Estimated by a model fitted to DFT

Q: What does estimated r2SCAN meta-GGA give for interstitial vanadium diffusion in 3C-silicon carbide (No. 216) (1+ charge state)?
A: The migration barrier is 2.86 eV.

Task: estimate the ML-HSE06 hybrid DFT result for the (Ta_{Hf} + Li_{i}) complex in monoclinic hafnium oxide (No. 14).
Answer: pairing energy ((Ta_{Hf}–Li_{i})⁰ from Ta_{Hf}⁻ + Li_{i}⁺, energy released on pairing) 0.57 eV

Task: estimate the estimated HSE06 hybrid DFT result for the (S_{O} + Cl_{i}) complex in corundum (alumina) (remark: shallow levels aren't counted).
Answer: transition level ε(3+/2+) measured from the VBM 1.38 eV